ML-r2SCAN+D3 gives non-crystalline Sb₄₁Si₁₂Se₃₂Te₁₅ (remark: a learned potential made the glass) a formation energy per atom of -0.1 eV atom⁻¹.

ML-r2SCAN+rVV10 predicts that non-crystalline Sb₂₆S₇₄ (remark: a learned potential made the glass) has a mass density (ρ) of 3.4 g/cm3.